Approximate values from a learned model for real and hypothetical materials (not simulated directly).

We ran ML-r²SCAN+U on CoBiW2O6 in Pmn21 and found that its bulk modulus is 158 GPa.

We ran ML-r²SCAN+rVV10 on BaLa₂SeO₇ in Cc, No. 9 and found that its bulk modulus is 111 GPa.

We ran ML-DFT-r2SCAN on Y4AsP2S in P2/m and found that its bulk modulus is 90 GPa.

When Cs12Mg9V2Hg2Sb6O36 in P21 is calculated with ML-r²SCAN+U, the bulk modulus is 53 GPa.

When Sc₅Ir₆Sn in Immm, No. 71 is calculated with ML-DFT-r2SCAN, the bulk modulus is 184 GPa.

We ran ML-DFT-r2SCAN on NiTiVS₄ in Imma, No. 74 and found that its bulk modulus is 93 GPa.

When Ga2Si2O7 in P21/c is calculated with ML-DFT-r2SCAN, the bulk modulus is 142 GPa.

We ran ML-r²SCAN+rVV10 on NdBrF2 in R-3m and found that its bulk modulus is 45.4 GPa.